Surrogate-model predictions.

formula	symmetry	case	theory	remark	result
amorphous Al49Sr26Si25 oxide	-	-	ML-DFT-r2SCAN	a learned potential made the glass	formation energy per atom -3.16 eV per atom
1L ZrS2 on a ZrC(100) electrode	-	-	ML-r²SCAN+rVV10	-	work of adhesion W_adh for rigid separation 0.90 J/m^2
Pt(111)/Ti-ended Ti5Si3(10−11) (Mn5Si3 type) interface	-	-	ML-r²SCAN+rVV10	this method failed a lab check	reversible work per unit area to separate the interface into two free surfaces 5.29 J/m^2
Au	Fm-3m	dilute Mn solute	ML-DFT-r2SCAN	-	solution energy relative to the elemental solute -0.88 eV
K2EuAsO4(SO4)	Ibca	-	ML-DFT-r2SCAN	-	elastic shear modulus 22.6 GPa
Be2Ge2As3P	C2, no. 5	dysprosium incorporated on the germanium sublattice	ML-r²SCAN with HSE06 band edges	further charges may be stable; 4f levels left out	acceptor level (0/-1) above Ev 0.06 eV
KLuS2(0001) (R-3m)/ZnV2O6(001) (C2/m) junction	-	-	ML-r²SCAN+rVV10	this method failed a lab check	work per unit area to separate the interface into two free surfaces 0.46 J/m^2
NdGa2Cu3O10	P21	-	ML-r²SCAN+U	-	effective mass of electrons 2.9 m₀